Machine-learning estimates for materials that may not exist (not calculations).

Zn2BeGeSe4 (I-4) was studied in ML-r2SCAN meta-GGA, where its electronic permittivity equals 8.4.

BiCuTeSe (P21/c) was studied in ML-r2SCAN meta-GGA, where its electronic permittivity by r2SCAN equals 19.8.

Within ML-r²SCAN and r²SCAN+rVV10, BiTeI (bismuth telluroiodide) (P3m1) is found to have an electronic permittivity of 10.7.

Within ML-HSE06 hybrid DFT, ordered Ba0.25Ca1.75TaBiO6 (P3m1) is found to have an electronic permittivity of 4.39.

Within ML-HSEsol, CsCr5Se8 (C2/m) is found to have an electronic permittivity of 9.7.

LuSbO3 (P-1) was studied in ML-HSE06 hybrid DFT, where its electronic permittivity equals 4.22.

Within ML-r²SCAN+U and HSE06, V5CdCo3O16 (P1) is found to have an electronic permittivity of 4.32.

Within ML-r²SCANh, SrVHTeO6 (P21/c) is found to have an electronic permittivity of 3.48.

Sr2(HF2)(PF6)F2 (P-1) was studied in ML-r²SCAN and r²SCAN+rVV10, where its electronic permittivity equals 2.03.

Within ML-r²SCAN and r²SCAN+rVV10, ordered LiIn0.5Al0.5S2 (C2/c) is found to have an electronic permittivity of 4.54.

Within ML-r2SCAN meta-GGA, SrPdF6 (R-3) is found to have an electronic permittivity of 2.60.

K3FeF6 (P21/c) was studied in ML-HSE06 hybrid DFT, where its electronic permittivity equals 2.02.

BiRuIrTeSeS (P21) was studied in ML-r²SCANh, where its electronic permittivity equals 17.5.

Within ML-HSE06, on the structure from r²SCAN+rVV10, SrGe5(As2Se6)3 (Pc) is found to have an electronic permittivity in HSE06 of 8.6.

MgFeNb4O12 (C2/c) was studied in ML-HSE06 hybrid DFT, where its electronic permittivity equals 4.60.

MgSc2VO6 (P1) was studied in ML-r²SCAN+U, where its electronic permittivity equals 4.67.

Within ML-HSE06 hybrid DFT, Y3Ta3V2Ga4O24 (Cmmm) is found to have an electronic permittivity of 4.82.

Within ML-HSE06 hybrid DFT, MnGeO4 (Cmcm) is found to have an electronic permittivity of 5.10.

Gd9In9Bi2O30 (P-1) was studied in ML-r2SCAN meta-GGA, where its electronic permittivity equals 4.71.

Within ML-r²SCAN+U and HSE06, F3Ga2NbO9 (R3m) is found to have an electronic permittivity of 2.94.

Na2O (sodium oxide) (I41md) was studied in ML-HSE06 hybrid DFT, where its electronic permittivity equals 2.68.

TlPSeS2 (Immm) was studied in ML-r2SCAN meta-GGA, where its electronic permittivity by r2SCAN equals 6.22.

MgSnSi3O9 (P-6c2) was studied in ML-HSE06 hybrid DFT, where its electronic permittivity equals 2.64.

Within ML-r2SCAN meta-GGA, KLaSnSe4 (P21) is found to have an electronic permittivity by r2SCAN of 5.41.